Machine-learning estimates, not calculations

Mo$_3$Te$_4$(01$\bar{1}$2) [R$\bar{3}$] on a boron nitride (110) [F$\bar{4}$3m] substrate | surrogate r²SCAN+rVV10 (remark: this method failed a lab check: work of separation) | work of separation (WoS): 0.28 J m-2
lanthanum monotelluride (100) [Fm$\bar{3}$m] on a niobium arsenide (001) [I4$_1$md] substrate | surrogate r²SCAN+rVV10 | work of separation (WoS): 2.1 J m-2